Estimated by a model fitted to DFT

Pt(001)/cubic perovskite-structured KMgF₃(110) interface by ML-predicted r2SCAN+rVV10 (remark: this method failed a lab check: a work of adhesion's change between two substrates) -> W_sep 0.5 J/m2
film of PtSe₂(0001) (P3̄m1) on NaF(100) (Fm3̄m) by ML-predicted r2SCAN+rVV10 (remark: this method failed a lab check: work of separation) -> W_sep 0.3 J/m2